ML estimates for materials that may not exist (not simulated directly).

compound, space group, method, RMS Fermi velocity [×10⁵ m/s]
Sr3Hf3Nb4Si6, Pm, ML-DFT (r2SCAN), 2.98
Co24Al5, I-43m, ML-DFT (r2SCAN), 2.72
ZrCu6Si2, P4/mmm, ML-DFT (r2SCAN), 6.37
Ba2Ag3Zn4Ga, P-4m2, ML-DFT (r2SCAN), 5.18
Pd9PtBi2, P4/mmm, ML-DFT (r2SCAN), 2.54
Ti2Cu3Si, Fmmm, ML-DFT (r2SCAN), 3.25
Sc2RuIr3As4, P-4m2, ML-DFT (r2SCAN), 4.44
Ba3Pd2Mg3, Cmcm, ML-DFT (r2SCAN), 3.41
Ir2PdPt8Au, P-4m2, ML-DFT (r2SCAN), 3.30
Zn3Ge, Cmcm, ML-DFT (r2SCAN), 10.6
Hf2Rh2Ge3, C2/m, ML-DFT (r2SCAN), 3.59
ScMn4Nb3Pd4, P-1, ML-DFT (r2SCAN), 1.94
Ac2GaBIr2Pd, Cmmm, ML-DFT (r2SCAN), 4.06
La3CoSi5, R-3m, ML-DFT (r2SCAN), 3.18
Hf2In, P-3, ML-DFT (r2SCAN), 2.98
HgIn, Pm-3m, ML-DFT (r2SCAN), 14.3
La8AgP3Te4, R-3m, ML-r2SCAN+rVV10, 2.94
Sc6SSe5, C2/m, ML-DFT (r2SCAN), 3.34
Sr4Mg3In7Ge20, Cmme, ML-DFT (r2SCAN), 5.10
TiPd5Cd6, Cmmm, ML-DFT (r2SCAN), 4.98
ScMnIn5, P4/mmm, ML-DFT (r2SCAN), 5.88
BaNi3In2, P6/mmm, ML-DFT (r2SCAN), 5.23
La5Sr2P2, Cmce, ML-r2SCAN+rVV10, 2.05
ZnIr5, P-62m, ML-DFT (r2SCAN), 3.50